Estimates from a network trained on simulations for possibly hypothetical materials.

At the ML-DFT-HSE06 level, ZnCd4O5 (I-4) shows an estimated band gap of 1.1 eV. According to ML-DFT-HSE06, ZnGeSe₃ (C222) has an estimated band gap of 1.9 eV. According to ML-DFT-HSE06, La₃GeIr₂ (Immm) has an estimated band gap of 0.0 eV. At the ML-DFT-HSE06 level, VCsRb₂Te₂Se₂ (C2/c) shows an estimated band gap of 1.6 eV. According to ML-DFT-HSE06, Bi₃Ag₂Mg₄Th₂P (I4̄m2) has an estimated band gap of 0.0 eV. At the ML-DFT-HSE06 level, Pd₃Ga₃Cr₂Zn₃F₂₈ (P1) shows an estimated band gap of 2.4 eV. At the ML-DFT-HSE06 level, RbGeI₂Cl (Cm) shows an estimated band gap of 1.1 eV. At the ML-DFT-HSE06 level, Ti₂VO₇As (P1̄) shows an estimated band gap of 2.1 eV.